formula  space group  functional  result
Ba2FeScO5  R-3m  ML-r2SCAN+U and HSE06  ε∞ 4.14
ZnGaAgHgSe₄  #15  ML-DFT-r2SCAN  ε∞ 8.5
Rb₂Co(H₂P₂O₇)₂·2H₂O  #2  ML-DFT-HSE06  ε∞ 2.28
C₁₂H₈N₂O₆U  #9  ML-DFT-r2SCAN  r2SCAN electronic dielectric constant 3.07
RbAu₃S₂  #7  ML-r2SCAN and r2SCAN+rVV10  ε∞ 6.04
Tm₂GeO₅  #62  ML-DFT-r2SCAN  ε∞ 3.82
BaCu₄Te₂S₇  #62  ML-DFT-HSE06  ε∞ 7.89
NaSnN  #186  ML-DFT-r2SCAN  r2SCAN electronic dielectric constant 7.40